Estimates for ideal, clean interfaces

surrogate r²SCAN+rVV10 gives a PdHg(110)/aluminum antimonide (110) stack (remark: this method failed a lab check: work of separation) a work of separation per unit area of 1.2 J/m².

surrogate r²SCAN+rVV10 predicts that P-3m1 PdTe2(0001) on Pnma Co2Si(101) has a work of separation per unit area of 2.3 J/m².

surrogate r²SCAN+rVV10 predicts that a gold(111)/SrCuAs(0001) stack (remark: this method failed a lab check: work of separation) has a work of separation per unit area of 1.3 J/m².

surrogate r²SCAN+rVV10 gives a tantalum diarsenide (10-1)/silver iodide (110) stack (remark: this method failed a lab check: work of separation) a work of separation per unit area of 0.4 J/m².

surrogate r²SCAN+rVV10 predicts that a Sr4As2O(001)/copper niobium sulfide (100) stack has a work of separation per unit area of 1.1 J/m².

surrogate r²SCAN+rVV10 predicts that cobalt(0001) on Nb-terminated aluminium diboride-type niobium diboride (0001) (remark: this method has passed no lab check, and failed one on pairs that react) has an interface separation energy of 5.3 J/m².

surrogate r²SCAN+rVV10 predicts that P-6m2 MoP(10-10) on P-3m1 Zr5Te6(11-20) has a work of separation per unit area of 2 J/m².

surrogate r²SCAN+rVV10 predicts that a Ni5Ge3(100)/molybdenum phosphide (10-11) stack has a work of separation per unit area of 3.7 J/m².

surrogate r²SCAN+rVV10 gives an YPd3(110)/LaPt2(110) stack a work of separation per unit area of 3.7 J/m².

surrogate r²SCAN+rVV10 predicts that a Nb5B6(010)/hafnium(0001) stack has a work of separation per unit area of 4.5 J/m².

surrogate r²SCAN+rVV10 gives an Ir3Ge7(110)/cuprous oxide (110) stack (remark: this method failed a lab check: work of separation) a work of separation per unit area of 2.2 J/m².

surrogate r²SCAN+rVV10 predicts that a niobium monoboride (001)/yttrium dihydride (110) stack has a work of separation per unit area of 2.2 J/m².

surrogate r²SCAN+rVV10 gives a molybdenum diselenide (0001)/K2HgO2(001) stack a work of separation per unit area of 0.2 J/m².

surrogate r²SCAN+rVV10 predicts that tungsten(110) on lithiophosphate-type lithium phosphate (110) (remark: this method failed a lab check: a work of adhesion's change between two substrates) has an interface separation energy of 0.6 J/m².

surrogate r²SCAN+rVV10 gives a thorium(111)/zirconium disilicide (001) stack a work of separation per unit area of 2.7 J/m².

surrogate r²SCAN+rVV10 gives a niobium disilicide (10-11)/cadmium diarsenide (100) stack (remark: this method failed a lab check: work of separation) a work of separation per unit area of 1.7 J/m².